Estimates, from a fitted model

# ML-estimated average atomic volume [Å³]; ML-estimated formation enthalpy [eV/atom]; ML-estimated highest phonon frequency [cm⁻¹]; ML-estimated bulk modulus B [gigapascals]; ML-estimated thermal conductivity [W/(m K)]
B₅H₁₆N₂O₁₄Sc | 8.7, -1.61, 3441, 26.4, 1.7
Mg₂NiO₆S | 10.9, -2.23, 1160, 92, 4.7
ZrH6C4N2Br4 | 16.8, -0.47, 3203, 10.7, 1.9
NaSnF6 | 15.7, -2.69, 619, 9.7, 4.3
Ge₂NTb₂ | 19.0, -1.11, 455, 105, 11
CsF₃V | 16.8, -3.07, 439, 51, 1.7
CdMnAsO4F | 13.1, -1.88, 853, 88, 2.6
Au₂Y | 20, -0.81, 168, 109, 55
BiFHfO₄Zn (Pcca, no. 54) | 13.1, -2.51, 736, 112, 1.5
AgCr₁₆F₃₀O₆SbTe₆ | 15.1, -2.33, 693, 43.6, 1.8
Cd₅P₄Rb₂ | 26, -0.37, 258, 38.5, 2.0
Ca₀.₉Ba₀.₁Pd | 23, -0.67, 198, 59, 61
AlCl₃La₃O | 25, -2.39, 448, 55, 3.1
Bi₃K₃Nb₂O₁₄Tb₂ | 15.1, -2.47, 785, 80, 0.9
H₄BaC₄SO₄ | 11.7, -0.96, 2964, 22.9, 1.6
NiO₇P₂Zn | 10.7, -2.21, 1208, 98, 3.1
Li2Ga2GeSe6 | 24, -0.84, 379, 32.9, 2.0
Cl₆Li₃Rh | 19.6, -1.58, 391, 27.8, 1.2
CuHC₃S₃N₃ (P2₁/m, no. 11) | 16.2, 0.24, 3444, 14.1, 2.4
BaFe2As1.92P0.08 | 20, -0.64, 290, 69, 2.4
CoH₈Li₆O₄ | 8.3, -1.16, 2220, 32.0, 2.3
K₂PbS₄Zr | 26, -1.44, 329, 39.5, 1.0
Co₃GdSn₂ | 17.1, -0.35, 265, 122, 7.9
Br4F8H3MnO3V2 | 16.2, -1.81, 1889, 17.0, 1.0
K₂MnSiTe₄ | 33, -0.73, 374, 18.6, 0.8
Na2ZnSi | 23, -0.12, 322, 31.6, 2.3
CsH₄O₆RbW | 15.1, -1.70, 2568, 21.5, 0.75
AsBeK | 23, -0.50, 613, 38.1, 11
K3ZnI4NO3 | 31, -1.20, 1157, 16.4, 0.75
AlGeH12N3 (P21/m) | 10.1, -0.21, 3008, 12.2, 2.2
Be₁₃Y (Fm3̄c, no. 226) | 9.6, -0.18, 860, 116, 56
CuO₆SiTe | 11.5, -1.72, 985, 99, 6.0